Approximate values: calculated results with some random noise added.

Approximate HSE puts the segregation energy (from the interior of Si0.75Ge0.25) for Si0.75Ge0.25 on (110) Si with Tl substitution for either Ge or Si at the interface (incorporated dose: 1.19x10^14 at/cm2) (remark: the alloy is an ordered stand-in) at about 0.06 eV.
For the C_O-F_O complex in β-gallium sesquioxide (C2/m, no. 12) (remark: C_O–F_O(+6) may not be converged; C_O(+5) may not be converged), the approximate PBE0 binding energy (positive if they attract) (C_O(+5) + F_O(+1) → C_O–F_O(+6)) is -0.86 eV.
In approximate HSE, the metastable transition level below conduction band (+2/+1) associated with the F_O-N_O complex in m-hafnium(IV) oxide is about 3.79 eV.
Here the hole barrier from the lower sheet into the upper for the LaOCl/MoS2 vdW heterojunction (remark: this method failed a lab check: barrier for holes) is given by approximate r2SCAN+rVV10 with HSE06 band edges as about 2.04 eV.
Approximate HSE06 (VASP, unrelaxed, k points: 2, spin: True) predicts the segregation energy from the bulk for an amorphous Ti0.62(Si,Ge)0.38 contact to Si0.5Ge0.5 with As replacing Ge at film site 7 (neighbors: 8 Ti + 1 Si, sample 1) to be about -1.34 eV.
In the case of the O_i-O_i complex in m-zirconium(IV) oxide, the metastable transition level above valence band (-2/-3) from approximate HSE is 3.5 eV.
In approximate r²SCAN, the segregation energy (from the interior of Si0.75Ge0.25) associated with Se in place of Ge or Si at the interface of Si0.75Ge0.25 on Si(001) (1.69×10¹⁴ per cm²) (remark: the alloy is an ordered stand-in) is about 0.01 eV.
We report the approximate HSE binding energy (positive if they attract) (between neutral defects) for the Na_Ca-V_Ca complex in alpha-calcium difluoride (remark: the host may rearrange around Na_Ca–v_Ca(0); the host may rearrange around v_Ca(0)) as 1.08 eV.
The binding energy (positive if they attract) (Fermi level at the conduction band's bottom) for the Mg_Ga-Zn_Ga complex in beta-gallium sesquioxide, according to approximate HSE, is -0.52 eV.
Approximate r²SCAN upper bound on the migration barrier (in all three dimensions) for Be hopping between interstitial positions in rhombohedral yttrium oxide fluoride (R-3m, no. 166, 2+ charge state): about 1.37 eV.
The approximate r2SCAN with hybrid band edges functional places the electron barrier for amorphous Hf0.8Zr0.2O1.22N0.52 on Ge (remark: a learned potential made the glass; this method failed its lab check) at about 2.0 eV.
Turning to C on N's site next to O on N's site in wurtzite AlN (P63mc), the approximate HSE transition level above valence band (+2/+1) amounts to 0.39 eV.
